These calculated values have been blurred a little, so none is exact.

The approximate r²SCAN data give the free energy of segregation to grain boundaries for Rh alloyed with Zr (T = 550 K) as about -0.6 eV.
At the approximate HSE level, the migration barrier (along [0 1 0]) for diffusion of interstitial Cu in β-Ga2O3 (q=+1) is about 0.24 eV.
For a Ga self-interstitial adjacent to a C dopant on an O site in beta-Ga2O3 (remark: C_O–Ga_i(+6) may not be converged), the approximate r²SCAN transition level above valence band (+6/+3) is 0.55 eV.
For interstitial H adjacent to an O dopant on a N site in beta-Si3N4, approximate HSE gives the metastable transition level below conduction band (-2/-3) as 0.2 eV.
Note on the Sn–vacancy pair moving on the Nb sublattice in bcc Nb: vacancy formation energy with approximate r²SCAN is 2.77 eV.
For C in a void of the film (site 1, with no as neighbours) at a contact of amorphous Ti0.33Si0.67 on Si, sample 2, the approximate r2SCAN (VASP, relaxed) segregation energy from the bulk is about 0.44 eV.
System: the Cu–vacancy pair moving on the Mo sublattice in bcc Mo; functional: approximate r²SCAN; activation energy of diffusion: about 4.05 eV.
The approximate HSE functional places the transition level above valence band (0/-1) for a Ta dopant on a Hf site adjacent to a La dopant on a Hf site in ferroelectric orthorhombic HfO2 at 4.68 eV.
Method: approximate r2SCAN+rVV10 with HSE06 band edges; property: conduction offset (film less substrate); structure: Ge(111) with a SrZn2As2(0001) overlayer; value: -0.30 eV.
The hole barrier from the lower sheet into the upper that approximate r2SCAN+rVV10 with HSE06 band edges assigns to a ZrNI/MgAl2Se4 heterobilayer (remark: this method failed a lab check: barrier for holes) is about -0.47 eV.
We consider diffusion of interstitial Au in bixbyite Sc2O3 (q=-1) (remark: In r2SCAN a form with the displaced host atom further from the guest, or the host further rearranged, lies up to 0.8 eV below the lowest compact form), for which the approximate HSE migration barrier (in all three dimensions) is about 1.77 eV.
For Bi2Se3O10(100) with a PrN(100) overlayer (remark: 4f levels left out), the valence offset (film less substrate) at the approximate r2SCAN+rVV10 with HSE06 band edges level of theory is about 4.18 eV.
System: a BN/HfS2 heterobilayer (remark: this method failed a lab check: barrier for holes); functional: approximate r2SCAN+rVV10 with HSE06 band edges; hole barrier from the lower sheet into the upper: about -0.5 eV.
The approximate HSE result for the transition level below conduction band (0/-1) of a Ti dopant on an Al site adjacent to a Ga dopant on an Al site in w-AlN is 0.46 eV.
In approximate r²SCAN, the migration barrier (in all three dimensions) associated with diffusion of interstitial S in rhombohedral LaAlO3 (q=-2) is 2.9 eV.
